Predictions of a model fitted to DFT for real and hypothetical materials (not simulated directly)

ML-r2SCAN+rVV10 gives amorphous Ta$_{0.56}$Al$_{0.44}$O$_{2.06}$ (remark: a learned potential made the glass) a density ρ of 6.16 g/cc.

ML-r²SCAN predicts that amorphous Al$_{8}$Ca$_{62}$Y$_{30}$ (remark: a learned potential made the glass) has a density ρ of 2.38 g/cc.